Estimates from a network trained on simulations for possibly hypothetical materials.

| Formula | Space group | Functional | K0 [GPa] |
|---|---|---|---|
| intermetallic ZnIn7Ga2Sn2 | P-62m, hexagonal | ML-r²SCAN | 45.7 |
| tantalum tungsten boride Ta2WB4 | Imm2, orthorhombic | ML-GGA-PBEsol | 327 |